Estimates, from a fitted model

ML-estimated band gap [eV]
KNi4SbO7: 2.8
Ca3Zn8Sn2As10: 0.65
MgLi4(BO3)2: 7.0
Hg0.25Mg0.25S7SiTb3: 2.6
YP2: 0.9
CaZnSeO: 3.5
YbI: 1.5
Zr0.73Ti0.27S3: 1.6
Cs3Nb8.8Ta0.2Te4O32: 3.3
KFeBi: 0.15
EuMgBiF: 0.62
La2MnO5: 1.9
Sb2Pd3S8: 1.5
CaCoO2 (#166): 2.6
SbF5: 6.4
CdCu2Ge0.4Se4Sn0.6 (#121): 1.0
Ga2Sn2Cl7: 3.8
Te0.27PbSe0.35S0.2O0.18: 0.46
BiRb0.75Cs0.25OSe: 1.5
KTb2Cu0.96Ag0.04S4: 2.0
Tl2GaAlTe4: 1.1
GdOSbSe2 (P4/nmm): 0.8
SrFeH6O5: 3.2
CsZr0.3W1.7O6: 3.5